Predictions of a model fitted to DFT for known or invented materials.

crystal & space group & system & method & ionization potential (IP) [eV] \\
\hline
HfSnO3 & R-3 & (0001) surface & ML-r2SCAN+rVV10 & 5.3 \\